# A fitted model's guesses (not simulated directly)

Compound, Functional, Remark, Ideal work of separation [J m-2]
Au2S5 homobilayer (parent space group 15), ML-r2SCAN+rVV10, this method failed a lab check, 0.315